Approximate values: calculated results with some random noise added.

The Eb(sol–vac) (attraction positive) obtained with approximate DFT (r2SCAN) for Re migration by the vacancy mechanism in Ti (P63/mmc, hcp, on Ti's site, paired with a vacancy of Ti) is about 0.3 eV.
As for Zr migration by the vacancy mechanism in W (Im-3m, bcc, on W's site, paired with a vacancy of W), the Eb(sol–vac) (attraction positive) with approximate DFT (r2SCAN) comes out at about 0.29 eV.
System: Ru migration by the vacancy mechanism in Pt (Fm-3m, fcc, on Pt's site, paired with a vacancy of Pt) (remark: The final single points moved r2SCAN's barrier by -0.27 eV, so it depends on the k-points, or on which electronic state a run finds); functional: approximate DFT (r2SCAN); Eb(sol–vac) (attraction positive): 0.09 eV.
The short answer is that the approximate DFT (r2SCAN) Eb(sol–vac) (attraction positive) for migration of the Pd_Al–V_Al pair in fcc aluminium (Fm-3m) is 0.1 eV.
What does approximate DFT (r2SCAN) give for the Eb(sol–vac) (attraction positive) of Co migration by the vacancy mechanism in Ru (P63/mmc, hcp, on Ru's site, paired with a vacancy of Ru)? 0.1 eV.
Evaluating the Eb(sol–vac) (attraction positive) for migration of the Cr_Ti–V_Ti pair in hcp titanium (P6₃/mmc) with approximate DFT (r2SCAN) gives 0.16 eV.
Within approximate DFT (r2SCAN), the Eb(sol–vac) (attraction positive) for migration of the Ru_Mo–V_Mo pair in bcc molybdenum (Im-3m) comes to 0.4 eV.
System: migration of the Ge_Rh–V_Rh pair in fcc metallic rhodium (Fm-3m); functional: approximate DFT (r2SCAN); Eb(sol–vac) (attraction positive): 0.14 eV.
The short answer is that the approximate DFT (r2SCAN) Eb(sol–vac) (attraction positive) for migration of the Ru_Mo–V_Mo pair in bcc molybdenum (Im-3m) is about 0.4 eV.
In approximate DFT (r2SCAN), the Eb(sol–vac) (attraction positive) associated with Si migration by the vacancy mechanism in W (Im-3m, bcc, on W's site, paired with a vacancy of W) is about 0.3 eV.
We consider migration of the Si_Pt–V_Pt pair in fcc platinum (Fm-3m) (remark: The final single points moved r2SCAN's barrier by -0.10 eV, so it depends on the k-points, or on which electronic state a run finds), for which the approximate DFT (r2SCAN) Eb(sol–vac) (attraction positive) is 0.33 eV.
The approximate DFT (r2SCAN) result for the Eb(sol–vac) (attraction positive) of migration of the Au_Rh–V_Rh pair in fcc metallic rhodium (Fm-3m) is 0.27 eV.
What does approximate DFT (r2SCAN) give for the Eb(sol–vac) (attraction positive) of Ta migration by the vacancy mechanism in Mo (Im-3m, bcc, on Mo's site, paired with a vacancy of Mo)? -0.03 eV.
For migration of the Ta_Au–V_Au pair in fcc gold (Fm-3m), the Eb(sol–vac) (attraction positive) at the approximate DFT (r2SCAN) level of theory is 0.12 eV.
Within approximate DFT (r2SCAN), the Eb(sol–vac) (attraction positive) for migration of the Zr_Ni–V_Ni pair in fcc nickel (Fm-3m) comes to about 0.5 eV.
System: migration of the Au_Ni–V_Ni pair in fcc nickel (Fm-3m); functional: approximate DFT (r2SCAN); Eb(sol–vac) (attraction positive): about 0.34 eV.
